Task: estimate the ML-r2SCAN+rVV10 result for Nb₂O₅(100) on top of CaMoO₄(101) (remark: this method failed a lab check).
Answer: ideal work of separation 0.92 J/m^2

Q: What does ML-DFT-r2SCAN give for Hf4N3 in I4/mmm?
A: The resistivity ρ at 300 K is 34.7 μΩ-cm.

Q: What does ML-HSE06+D3 give for PTeI in R3m?
A: The ε(0) is 51.6.

Task: estimate the ML-r2SCAN+rVV10 result for SnSe(100) [Pnma] on top of Bi₄Si₃O₁₂(100) (remark: this method failed a lab check).
Answer: ideal work of separation 0.47 J/m^2